Rough figures, taken from calculations and perturbed at random.

For tellurium sitting on arsenic or phosphorus sites where the In0.5Al0.5As layer meets the underlying InP(001) (1.43×10¹⁴ per cm²), the relative energy for P-site substitution in the fourth InP atomic layer (main interface site = 0) at the approximate HSE06 level of theory is about 0.03 eV.
Modelling a N–H defect pair (N_{Se}–H_{i}) in 2H-WSe2 with approximate HSE06, one finds that the E_b (neutral pair from neutral constituents, energy cost of separating the pair) is 2.9 eV.
If you need the E_b (neutral pair from neutral constituents, energy cost of separating the pair) for an Al–vacancy defect pair (Al_{Mg}–V_{Mg}) in rocksalt MgO, approximate HSE06 gives 6.08 eV.
As for N at the O position in anatase TiO2, the metastable triple donor level (3+/2+) above E_v with approximate r2SCAN comes out at about 1.4 eV.
For indium sitting on aluminum or gallium sites where the Al0.25Ga0.75As layer meets the underlying GaAs(001) (1.56×10¹⁴ per cm²), we find the approximate HSE06 energy of segregation to the interface from within Al0.25Ga0.75As to be 0.0 eV.
Applied to a Mg–Mg defect pair (Mg_{Si}–Mg_{Si}) in beta-Si3N4 (P6_3/m, no. 176), approximate r2SCAN gives the triple acceptor level (2-/3-) above E_v as about 1.8 eV.
The value we adopt for the approximate r2SCAN rigid work of separation of Mo3Ti on amorphous SiO2 (remark: a learned potential made the glass) is 2.78 J/m^2.
The approximate HSE06 + spin-orbit coupling value of the CBO (second layer relative to the first layer) for a Ga0.3125Al0.6875P/GaP heterostructure, coherently strained to (001)-oriented GaP is 0.40 eV.
The approximate HSE06 value of the E_b (neutral pair from neutral constituents, energy cost of separating the pair) for a Ga–Mn defect pair (Ga_{Si}–Mn_{i}) in diamond cubic Si is about 1.48 eV.
Entry for Sb in place of As at the interface of Al0.25Ga0.75As on GaAs(001) (1.56×10¹⁴ per cm²): approximate r2SCAN band offset shift (Al0.25Ga0.75As − GaAs) = about 0.01 eV.
